A fitted model's guesses for possibly hypothetical materials (not first-principles results).

Calculations on ZrGe deposited on GaP(110) with ML-r2SCAN meta-GGA yield an energy per unit interface area of 0.33 J m-2. Calculations on Zn6In2Ag2Au3 [P422] with ML-PBEsol with spin–orbit coupling yield an electron-phonon resistivity at 300 K of 13.5 μΩ-cm. With ML-r2SCAN+rVV10, we obtain for non-crystalline Sn48S45As4Te3 (remark: a learned potential made the glass) a mass density (ρ) of 4.67 g/cm^3. Calculations on a (112)-oriented V2Ti2AlS8 surface [#44] with ML-r2SCAN meta-GGA yield a surface energy σ of 0.57 J m-2. Calculations on In0.125Al0.8125Ga0.0625As0.4375P0.5625/In0.75Ga0.25As on GaAs(001) with ML-HSE06 with spin–orbit coupling (remark: this method failed a lab check) yield a barrier height for electrons going from the first layer to the second layer of -0.56 eV. Calculations on Sr2La3Sn4 [P21/c] with ML-r2SCAN meta-GGA yield a shear modulus of 26.8 GPa. With ML-r2SCAN meta-GGA, we obtain for Va_Ca^0 in WAl6Ca4O16 [#217] (Ca-rich growth conditions) a defect formation enthalpy ΔHf of 10.98 eV. With ML-r2SCAN+rVV10, we obtain for non-crystalline Bi2O3-doped SiO2 (16.3 mol% Bi2O3) (remark: a learned potential made the glass) an E of 56 GPa.